Rough figures, taken from calculations and perturbed at random.

Property: electron barrier; system: a Cmcm ZrSi$_{2}$(021)/Pnma ThS$_{2}$(001) Schottky contact (remark: this method failed a lab check: a barrier's change between two metals on one substrate); approximate r2SCAN+rVV10 with HSE06 band edges value: about -0.2 eV.
The short answer is that the approximate r2SCAN with HSE06 band edges electron barrier for Ti2Ga3 on Si(111) (remark: this method failed its lab check) is about 0.55 eV.
Approximate r2SCAN with HSE06 band edges electron barrier for the Ni$_{2}$In/GaSb(001) interface (remark: this method failed its lab check): about 0.44 eV.
At the approximate r2SCAN+rVV10 with HSE06 band edges level, the electron barrier for the RuAl(110)–fluorite-structured BaF$_{2}$(111) interface is about 2.84 eV.
Applied to Rh on InP(110) (remark: this method failed a lab check: a barrier's change between two contacts on one III–V crystal; this method failed a lab check: a barrier's change between two nitrides or other such compounds on Si or Ge), approximate r2SCAN with HSE06 band edges gives the electron barrier as about 0.40 eV.
